Machine-learning estimates, not calculations

ML-hybrid DFT (HSE06) predicts that interstitial palladium ($\mathrm{Pd_{i}}$) diffusion in zinc-blende ZnS (q=+3) has a migration barrier of 0.84 eV.

ML-predicted DFT (r2SCAN) predicts that interstitial gold ($\mathrm{Au_{i}}$) diffusion in ZnSe (q=+1) has a migration barrier of 0.45 eV.

estimated DFT (r2SCAN) gives Sc migration by the vacancy mechanism in SiC in F-43m (3C, on Si's site, paired with a vacancy of Si, charge -1) a migration barrier of 4.34 eV.

surrogate hybrid DFT (HSE06) gives Cd migration by the vacancy mechanism in GaAs in F-43m (zinc-blende, on Ga's site, paired with a vacancy of Ga, charge -4) a migration barrier of 1.93 eV.